Machine-learning estimates, not calculations

Task: estimate the surrogate r2SCAN+rVV10 result for Fm-3m NbC(100) on Fm-3m Ac(110).
Answer: interfacial work of separation 1.66 J m⁻²

Task: estimate the surrogate r2SCAN+rVV10 result for the Im-3m W (100)/R-3m KLaS2 (10-14) interface (remark: this method failed a lab check: work of separation).
Answer: interfacial work of separation 1.48 J m⁻²

Q: What does surrogate r2SCAN+rVV10 give for the Cmcm TiSi2 (021)/I4_1md NbAs (103) interface?
A: The interfacial work of separation is 2.91 J m⁻².

Task: estimate the surrogate r2SCAN+rVV10 result for the Pnma Ru2Si (010)/Pm-3m Ba3SnO (110) interface.
Answer: interfacial work of separation 1.38 J m⁻²